Ta4FeGa (space group P4/mcc) by ML-DFT-r2SCAN → plasma frequency 2.33 eV
ZrGa on top of diamond(100) by ML-r2SCAN with HSE06 band edges (remark: this method failed a lab check) → electron injection barrier 4.00 eV
tin tungstate (space group Pna21) by ML-DFT-r2SCAN → ion-clamped dielectric constant 6.23
Cr4O9P2 (space group Pc), V_O by ML-DFT-HSE06 (remark: further charges may be stable) → ε(0/−1) − E_v 2.50 eV
CoScTe3Th (space group Cmcm) by ML-DFT-r2SCAN → formation enthalpy -1.08 eV atom⁻¹
AlAuGaTi (space group Pmmm) by ML-DFT-r2SCAN → predicted band gap 0.00 eV
Fr2Se4ThZn (space group P2) by ML-r2SCAN+rVV10 → hole effective mass 1.26 m_0
(110)-oriented Se4SnSr3 surface (space group Cmmm) by ML-r2SCAN+rVV10 → IP 4.38 eV
Rh9Ti2W (space group P4/mmm) by ML-DFT-r2SCAN → bulk modulus 275 GPa
non-crystalline Ta25C22N6H47 (at.%, 2.214 g/cm3) by ML-r2SCAN+rVV10 (remark: a learned potential made the glass) → Young's modulus 185 GPa
amorphous SiO2/HfO2 gate stack with 50% Nb–50% Y oxide dipole layer by ML-DFT-r2SCAN (remark: a learned potential made the glass; this method failed a lab check; the HfO2 is largely crystalline) → shift in threshold voltage -0.198 V
bilayer ReO3F by ML-r2SCAN+rVV10 (remark: this method failed a lab check) → interfacial work of separation 0.289 J/m²
SrCa18Al7Ga7Ge14 (space group P31m) by ML-DFT-r2SCAN → plasma frequency 1.84 eV
crystalline Tc on an amorphous HfO2 substrate, with 4.5 O/nm² at the interface by ML-DFT-r2SCAN (remark: a learned potential made the glass; this method failed a lab check) → metal gate effective work function 4.61 eV
(021)-oriented potassium trisulfide surface (space group Cmc21) by ML-r2SCAN+rVV10 → IP 3.87 eV
B2F9O6Tm5 (space group Pm) by ML-DFT-r2SCAN → hole effective mass 5.1 m_0